Machine-learning estimates, not calculations

crystal, space group, case, functional, result
θ-Al2O3, -, Cl_O-Y_Al pair, ML-estimated HSE06, E_B (neutral) 0.47 eV
orthorhombic Si2N2O, -, Sc substituting for Si with B at a site normally held by Si as its nearest neighbour, ML-HSE06, binding energy (positive if they attract) (B_Si(+1) + Sc_Si(0) → B_Si–Sc_Si(+1)) 1.23 eV
"Hf0.5Zr0.5O2 in hafnia's polar orthorhombic form, with Hf and Zr in alternate (001) planes", -, Sb-on-Hf substitution in the first coordination shell of C substituting for O, ML-HSE06, binding energy (positive if they attract) (C_O(+2) + Sb_Hf(+1) → C_O–Sb_Hf(+3)) 0.89 eV
cubic Y2O3, Ia-3, C on O's site next to F on O's site, ML-predicted HSE06, binding energy of the pair in charge state +7 -1.65 eV